In place of calculations or measurements, all entries below give a machine-learned model's estimate of what the named method would yield. Some random noise has been added.

The surrogate HSE06 functional places the binding energy (energy released when two neutral defects form a neutral pair) for the P_Mo substitutional defect paired with a single Co adatom at nearest-neighbour distance in monolayer MoTe2 at 3.4 eV.
Within the surrogate HSE06 approximation, the interstitial trapping energy (energy before capture minus energy after, neutral charge states throughout) for the defect in Ge made by adding an extra Ni atom between lattice sites to the Be2V complex takes the value 2.33 eV.
Estimated pair binding energy (neutral charge states, negative if unbound) for H substituting for F adjacent to the Cl_i defect in fluorite CaF2 (surrogate HSE06): 4.15 eV.
If you need the binding energy for substitutional Bi on the C site next to the V_Si defect in SiC (P63mc) (remark: all defects neutral), surrogate HSE06 gives 8.43 eV.
This section concerns the Al(111)/antifluorite-type Li2O(111) boundary decorated with B impurities at 4.8e14 cm⁻² (remark: this method failed a lab check: a work of adhesion's change between two substrates), whose relaxed work of adhesion in surrogate r2SCAN+rVV10 is about 0.81 J/m2.
According to surrogate HSE06, the defect-pair binding energy (all species neutral, positive for attraction) for substitutional Zr in the first coordination shell of interstitial Na in Ge equals 0.4 eV.
Here the work of separation (relaxed separated slabs minus the joined interface, per unit area, with the impurity on its preferred side) for Rh(111) on La2SiO5(100) (X1 oxyorthosilicate structure) with 1.3e15 C atoms per square centimetre where the two meet (remark: this method failed a lab check: a work of adhesion's change between two substrates) is given by surrogate r2SCAN+rVV10 as 1.4 J/m2.
We report the surrogate r2SCAN relaxed work of separation (cost per unit area of detaching the film, with the impurity on the more favourable face) for the W(110)/S-ended 211 MAX-type Ti2SC(0001) junction incorporating B at a dose of 4.5e14 cm^-2 (remark: not checked against measurements) as 1.25 J/m².
Method: surrogate r2SCAN+rVV10; property: relaxed work of separation (cost per unit area of detaching the film, with the impurity on the more favourable face); structure: Sb(0001)/C40-type TaSi2(10-11) with 12.9 atoms of N per square nanometre between film and substrate (remark: this method has passed no lab check, and failed one on pairs that react); value: about 0.7 J/m2.
Evaluating the neutral binding energy (referenced to the two isolated neutral defects, positive if pairing is favoured) for Bi at a site normally held by O in the first coordination shell of the C interstitial in GeO2 (P42/mnm) with surrogate HSE06 gives 0.38 eV.
The surrogate HSE06 prediction for the association energy (energy released on pairing, with all species neutral) of zinc-blende GaAs containing substitutional Ba on the Ga site and interstitial Cl as nearest neighbours is 1.5 eV.
As for the As-on-Te substitution paired with one Cd atom in place of a host Te atom at nearest-neighbour distance in monolayer MoTe2, the pair binding energy (energy of the isolated neutral defects minus that of the neutral pair) with surrogate HSE06 comes out at 1.09 eV.
For the pairwise binding energy of the nearest-neighbour pair of a single Hf interstitial and the N_i defect in silicon (remark: all defects neutral), surrogate HSE06 yields 1.9 eV.
The surrogate r2SCAN prediction for the relaxed film-substrate work of separation of the Pt(111)/Ni2B(101) (CuAl2 structure) interface after the addition of S at a coverage of 1/4 ML (remark: not checked against measurements) is 1.5 J/m2.
